Surrogate-model predictions

At the ML-estimated DFT-HSE06 level, interstitial F next to interstitial Li in CaF2 [Fm-3m] shows a binding energy Eb for Fermi level in the middle of the gap (positive if bound) of 0.84 eV.
According to ML-estimated DFT-HSE06, the C–Co complex (C_i–Co_i) in cubic diamond (carbon) has a binding energy Eb for neutral defects (positive if bound) of 3.86 eV.
At the estimated DFT-HSE06 level, the N–P complex (N_O–P_O) in ferroelectric orthorhombic hafnium(IV) oxide shows a binding energy Eb for (N_O–P_O)⁰ formed from N_O⁻ + P_O⁺ (positive if bound) of 1.33 eV.
According to ML-DFT-HSE06, the C–Li complex (C_O–Li_Sr) in tetragonal strontium titanium trioxide [I4/mcm] has a binding energy Eb for (C_O–Li_Sr)³⁺ formed from C_O⁴⁺ + Li_Sr⁻ (positive if bound) of 1.26 eV.
According to ML-predicted DFT-HSE06, the Si–Be complex (Si_As–Be_i) in gallium monoarsenide has a binding energy Eb for (Si_As–Be_i)⁺ formed from Si_As⁻ + Be_i²⁺ (positive if bound) of 0.95 eV.
At the estimated DFT-HSE06 level, Mg on Zr's site next to interstitial Li in HfZrO4 [Pc] (an ordered alloy) shows a binding energy Eb for Fermi level at the conduction band minimum (positive if bound) of 0.29 eV.
At the ML-estimated DFT-HSE06 level, the complex formed by a N interstitial and a vanadium interstitial in elemental silicon shows a binding energy Eb for (N_i–vanadium_i)⁺ formed from N_i⁰ + vanadium_i⁺ (positive if bound) of 2.13 eV.
At the ML-predicted DFT-HSE06 level, Si on In's site next to W on Ga's site in CuAu-I ordered InGaAs2 [P-4m2] (an ordered alloy) shows a binding energy Eb for (Si_In–W_Ga)²⁺ formed from Si_In⁺ + W_Ga⁺ (positive if bound) of -0.27 eV.
According to estimated DFT-HSE06, the Bi–Se complex (Bi_Ge–Se_Ge) in germanium has a binding energy Eb for (Bi_Ge–Se_Ge)³⁺ formed from Bi_Ge⁺ + Se_Ge²⁺ (positive if bound) of -0.58 eV.
At the ML-DFT-HSE06 level, the Ba–La complex (Ba_B–La_B) in c-boron nitride shows a binding energy Eb for (Ba_B–La_B)⁺ formed from Ba_B⁺ + La_B⁰ (positive if bound) of 1.53 eV.
At the ML-predicted DFT-HSE06 level, the C–Sr complex (C_P–Sr_Ga) in gallium monophosphide shows a binding energy Eb for Fermi level at the conduction band minimum (positive if bound) of -0.17 eV.
According to estimated DFT-HSE06, the Hf–Sc complex (Hf_In–Sc_Zn) in indium gallium zinc oxide [P2/m] (an ordered alloy) has a binding energy Eb for (Hf_In–Sc_Zn)²⁺ formed from Hf_In⁺ + Sc_Zn⁺ (positive if bound) of -0.12 eV.
According to surrogate DFT-HSE06, As on Al's site next to Ca on Al's site in alpha-Al2O3 [R-3c] has a binding energy Eb for Fermi level at the valence band maximum (positive if bound) of -0.3 eV.
At the ML-estimated DFT-HSE06 level, the C–Na complex (C_N–Na_i) in sinoite (disilicon dinitride oxide) shows a binding energy Eb for (C_N–Na_i)⁰ formed from C_N⁻ + Na_i⁺ (positive if bound) of 1.19 eV.
According to estimated DFT-HSE06, the N–Re complex (N_O–Re_Zr) in m-zirconium(IV) oxide has a binding energy Eb for (N_O–Re_Zr)³⁻ formed from N_O⁻ + Re_Zr²⁻ (positive if bound) of -0.29 eV.
At the ML-DFT-HSE06 level, Ga on Y's site next to Ga on Y's site in cubic Y2O3 [Ia-3] shows a binding energy Eb for neutral defects (positive if bound) of 0.34 eV.
According to ML-DFT-HSE06, the complex formed by a Sn-on-Al substitution and a vanadium interstitial in aluminium nitride has a binding energy Eb for (Sn_Al–vanadium_i)⁰ formed from Sn_Al⁰ + vanadium_i⁰ (positive if bound) of 1.64 eV.
According to ML-DFT-HSE06, the Sn–N complex (Sn_Ge–N_i) in zinc-blende SiGe (an ordered alloy) has a binding energy Eb for neutral defects (positive if bound) of 0.17 eV.
According to ML-DFT-HSE06, a vacancy of Ga next to interstitial Cl in wurtzite GaN [P63mc] has a binding energy Eb for Fermi level in the middle of the gap (positive if bound) of 3.7 eV.
According to estimated DFT-HSE06, the complex formed by an O vacancy and a vanadium interstitial in wurtzite beryllium monoxide [P6_3mc] has a binding energy Eb for (V_O–vanadium_i)⁵⁺ formed from V_O²⁺ + vanadium_i³⁺ (positive if bound) of -2.81 eV.
According to estimated DFT-HSE06, the Al–C complex (Al_Si–C_Hf) in hafnon (hafnium(IV) silicate) has a binding energy Eb for (Al_Si–C_Hf)⁵⁻ formed from Al_Si⁻ + C_Hf⁴⁻ (positive if bound) of -0.93 eV.
At the ML-predicted DFT-HSE06 level, C on O's site next to La on Ge's site in rutile GeO2 [P42/mnm] shows a binding energy Eb for (C_O–La_Ge)⁰ formed from C_O⁺ + La_Ge⁻ (positive if bound) of 1.51 eV.
According to ML-DFT-HSE06, the As–Sn complex (As_Zn–Sn_Zn) in zinc telluride has a binding energy Eb for neutral defects (positive if bound) of 0.3 eV.
At the ML-predicted DFT-HSE06 level, the Re–Re complex (Re_Mo–Re_Mo) in molybdenite (moly disulfide) [P6_3/mmc] shows a binding energy Eb for (Re_Mo–Re_Mo)²⁺ formed from Re_Mo⁺ + Re_Mo⁺ (positive if bound) of -0.55 eV.